Machine-learning estimates, not calculations

We ran ML-r²SCAN+rVV10 on Pm-3m ScPt3(110) on F-43m GaP(110) (remark: this method failed a lab check: work of separation) and found that its ideal work of separation (W_sep) is 3 J m-2.

When BaTe(100)/cubic ZnS(110) is calculated with ML-r²SCAN+rVV10, the ideal work of separation (W_sep) is 0.4 J m-2.